# Predictions of a model fitted to DFT for known or invented materials

ML-HSE06 hybrid DFT run on scandium palladium germanide (Sc3Pd4Ge4) in Pm finished: estimated band-gap energy (incl. SOC) = 0.00 eV
ML-r2SCAN meta-GGA run on gallium nickel boride (GaNi4B6) in I-42m finished: volume-specific absorption cross-section σ_abs/V of a small sphere in H₂O (400–700 nm) = 14.7 μm²/μm³
ML-r2SCAN shifted to the HSE06 gap run on rubidium aluminum hydride (Rb3Al2H15) in Cmcm finished: index of refraction along c at a wavelength of 589 nm = 1.68
ML-r2SCAN+rVV10 shifted to the HSE06 gap run on barium thallium iridium chloride (Ba3TlIrCl12) in Cmcm finished: threshold energy for direct absorption of 1 per micrometer = 1.66 eV
ML-r2SCAN meta-GGA run on Ca2MgAl4InPt2 in I4/mmm finished: maximum ρλ over the transport axes = 27.7 ×10⁻¹⁶ Ω m²
ML-r2SCAN meta-GGA run on intermetallic Ca8ScNi2 in P4/ncc finished: percentage of solar radiation absorbed by an opaque slab = 33.0 %
ML-r2SCAN with HSE06 band edges run on WSi2O7 in P21, interstitial H, in the growth that favours it most (remark: further charges may be stable) finished: ΔEf(q = -1) with the Fermi energy at the VBM = 5.80 eV
ML-r2SCAN with spin–orbit coupling run on copper(II) orthoarsenate (Cu3(AsO4)2) in P-1 finished: spin splitting ΔCB = 0.0 meV